Values estimated by a neural network for materials that may not exist (not simulated directly):

With ML-r2SCAN with HSE06 band edges, we obtain for cadmium on the silver site in wurtz-stannite Ag₂CdSnS₄ (in the growth limit that most favours this defect) (remark: further charges may be stable) a defect formation energy at mid-gap of 0.13 eV.

With ML-r2SCAN+rVV10, quasi-harmonic to first order, we obtain for rhombohedral CaZn₃GaAsS₄ (space group No. 160) a direction-averaged linear expansion coefficient α_L(300 K) computed with the r2SCAN functional of 7.6 ×10⁻⁶ K⁻¹.

Calculations on a NiOs gate on amorphous HfO₂ with ML-r²SCAN (remark: a learned potential made the glass) yield an unrelaxed W_sep of 2.08 J/m².

With ML-HSE06, we obtain for orthorhombic KS₆ (space group No. 29) an electronic dielectric constant of 4.05.